Wherever a method is named below, the value is a machine-learned estimate of what it would give, not a calculation or measurement. Some random noise has been added.

For the best-site segregation energy for the Pd_i defect at the interface between Zn and Ge (001) (remark: an idealized interface), the ML-predicted r2SCAN value is -2.5 eV.
In this work, the segregation energy (negative when the best interface site is more stable than a site inside the semiconductor) for a single Mn interstitial at an interface site in the V₃Ge/SiGe (001) stack (remark: an idealized interface) at the ML-predicted r2SCAN level is -3.1 eV.
The value we adopt for the ML-predicted r2SCAN segregation energy of a single Al atom replacing Si at the plane of contact between Zr₂Si and Si (111) (remark: an idealized interface) is -1.3 eV.
System: a substitutional S atom at the interface of Si (001) with an overlayer of amorphous Al₀.₆Nd₀.₄O₁.₅ (remark: an idealized interface; a learned potential made the glass); functional: ML-predicted r2SCAN; segregation energy (negative when the best interface site is more stable than a site inside the semiconductor): about -0.40 eV.
According to ML-predicted r2SCAN, the energy of segregation (dopant at the optimal interface site minus dopant in the semiconductor) for an interstitial Hf atom at the interface of Ca₅Ge₃ on Ge (001) (remark: an idealized interface) equals -1.3 eV.
The value we adopt for the ML-predicted r2SCAN segregation energy per atom (most stable interface position minus a position inside the semiconductor) of Al on a host lattice site placed at the ZrSi (FeB type)-on-Ge (001) interface (remark: an idealized interface) is about -0.9 eV.
